Learned estimates of DFT results for materials that may not exist (not calculations).

compound & functional & remark & result \\
\hline
Fd-3m Si(100) on I4/mmm SnF4(001) & ML-r2SCAN+rVV10 with HSE06 band edges & - & VBM of Si relative to SnF$_{4}$ 4.99 eV \\
P42/mnm SnO2(100) on Pm-3m KMgF3(110) & ML-r2SCAN+rVV10 with HSE06 band edges & - & VBM of SnO$_{2}$ relative to KMgF$_{3}$ 2.38 eV \\
Fm-3m NaF(100) on I4/mcm SrS2(100) & ML-r2SCAN+rVV10 with HSE06 band edges & - & VBM of NaF relative to SrS$_{2}$ -5.16 eV \\
GaAs(110) with a Li$_{3}$Sb(111) overlayer & ML-r2SCAN+rVV10 with HSE06 band edges & - & VBM of Li$_{3}$Sb relative to GaAs 0.66 eV \\
Sm$_{2}$O$_{2}$Te(101) with a RbLaSe$_{2}$(0001) overlayer, coincidence cell 3 & ML-r2SCAN+rVV10 with HSE06 band edges & 4f levels left out & VBM of RbLaSe$_{2}$ relative to Sm$_{2}$O$_{2}$Te -0.69 eV \\
PtO$_{2}$(010) with a Mg$_{2}$Ge(110) overlayer & ML-r2SCAN+rVV10 with HSE06 band edges & - & VBM of Mg$_{2}$Ge relative to PtO$_{2}$ 1.19 eV \\
trigonal SiO$_{2}$(10$\bar{1}$0) with a ScVO$_{4}$(101) overlayer, coincidence cell 2 & ML-r2SCAN+rVV10 with HSE06 band edges & - & VBM of ScVO$_{4}$ relative to SiO$_{2}$ 0.26 eV \\
B(11$\bar{2}$0) with a cubic LaAlO$_{3}$(110) overlayer & ML-r2SCAN+rVV10 with HSE06 band edges & - & VBM of LaAlO$_{3}$ relative to B -4.34 eV \\
YPtSb(100) with a SrCaGe(100) overlayer & ML-r2SCAN+rVV10 with HSE06 band edges & - & VBM of SrCaGe relative to YPtSb -0.55 eV \\
rhombohedral MoS$_{2}$(0001) with a LiCl(100) overlayer & ML-r2SCAN+rVV10 with HSE06 band edges & - & VBM of LiCl relative to MoS$_{2}$ -2.19 eV \\
BaTiF$_{6}$(10$\bar{1}$0) with a SrSe(100) overlayer & ML-r2SCAN+rVV10 with HSE06 band edges & - & VBM of SrSe relative to BaTiF$_{6}$ 5.64 eV \\
Sb$_{2}$Se$_{3}$(100) with a CaO$_{2}$(001) overlayer & ML-r2SCAN+rVV10 with HSE06 band edges & - & VBM of CaO$_{2}$ relative to Sb$_{2}$Se$_{3}$ -0.90 eV \\